rhombohedral SrLu2ZrO6 (R3, #146) (at 300 kelvin) was studied in ML-r²SCAN, where its thermal diffusivity of the lattice equals 3.02 mm²/s.
monoclinic CuTi2O2(PO4)2 (P21/c, #14) (at 300 kelvin) was studied in ML-r2SCAN+U, where its thermal diffusivity of the lattice equals 1.52 mm²/s.
orthorhombic GdLa7O12 (I212121, #24) (at 300 kelvin) was studied in ML-r²SCAN, where its thermal diffusivity of the lattice equals 2.92 mm²/s.
Within ML-r²SCAN, triclinic Ca7MgSb2O13 (P-1, #2) (at 300 kelvin) is found to have a thermal diffusivity of the lattice of 1.13 mm²/s.
Within ML-r²SCAN, orthorhombic SrO3 (Aea2, #41) (at 300 kelvin) is found to have a thermal diffusivity of the lattice of 0.96 mm²/s.
monoclinic ordered Sc2Zn0.25Cd0.75O4 (P21, #4) (at 300 kelvin) was studied in ML-r2SCAN+U, where its thermal diffusivity of the lattice equals 2.31 mm²/s.
Within ML-r²SCAN, orthorhombic rubidium zirconate (Pnma, #62) (at 300 kelvin) is found to have a thermal diffusivity of the lattice of 0.87 mm²/s.
BiAgSe2 (I4/mcm) (at 300 K) was studied in ML-r2SCAN+rVV10, where its thermal diffusivity of the lattice equals 0.46 mm²/s.